Surrogate-model predictions

α-Al2O3, F on O's site next to Li on Al's site by ML-HSE06 -> binding energy (Fermi level at the valence band's top) 0.12 eV
polar orthorhombic HfO2, Ti atom occupying a Hf site next to a Fe atom at an interstitial site by estimated HSE06 (remark: shallow levels aren't counted) -> position of the 0/-1 level above the VBM 3.94 eV
Ge-I, nearest-neighbor pair of tellurium substituting for germanium and niobium replacing a germanium atom by ML-estimated HSE06 -> binding energy (positive if they attract) (between neutral defects) 1.29 eV
w-AlN, complex of substitutional O on the N sublattice and an extra, interstitial O atom by estimated HSE06 -> binding energy of the +1 complex 0.45 eV